Estimated by a model fitted to DFT

| formula | method | work of separation [J/m^2] |
|---|---|---|
| Pm-3m ZrRu(111) on Fm-3m Co(111) | ML-estimated r²SCAN+rVV10 | 3.99 |
| film of CoB(210) on BaMoO₃(100) | ML-estimated r²SCAN+rVV10 | 2.35 |
| film of Hf(101̄0) on TiSe₂(0001) | ML-estimated r²SCAN+rVV10 | 2.31 |
| film of V₂B₃(111) on Sr(0001) | ML-estimated r²SCAN+rVV10 | 2.1 |